| Crystal | Symmetry | Method | 700–1350 nm absorption cross section per volume of a sphere in water in the small-particle limit [μm²/μm³] |
|---|---|---|---|
| tetragonal Mg-Ta-Cu-Ag compound MgTa8Cu2Ag5 | P4mm | ML-DFT (r2SCAN) | 4.59 |
| cubic Sc-V-Cu-Pd compound ScVCuPd | F-43m | ML-DFT (r2SCAN) | 5.90 |